* tantalum titanium aluminum boride (Ta4Ti6Al15B30) (space group P1): ML-r²SCAN C12 98 GPa
* Mo6BAs2 (space group P-62m): ML-r²SCAN C12 184 GPa
* Hf5Ti6Ni2Te15 (space group P4/n): ML-r²SCAN C12 28 GPa
* intermetallic V4Ru5Pt (space group P4/mmm): ML-r²SCAN C12 199 GPa
* NTaTi4 (space group F-43m): ML-r²SCAN C12 134 GPa
* intermetallic CaNi3Cu2 (space group P6/mmm): ML-r²SCAN C12 86 GPa
* LiVO2(IO3)2 (space group P2_1/c): ML-r²SCAN C12 17 GPa
* Li3Y4Ge8Pt3Rh2 (space group P-1): ML-r²SCAN C12 71 GPa
* intermetallic Y3Cu2Al7 (space group R-3m): ML-r²SCAN C12 44 GPa
* Al4Pt (space group Fmmm): ML-r²SCAN C12 84 GPa
* intermetallic CaZn3Pr4 (space group P4/mmm): ML-r²SCAN C12 27 GPa
* calcium lanthanum palladium silicide (CaLaPd2Si2) (space group P-3m1): ML-r²SCAN C12 88 GPa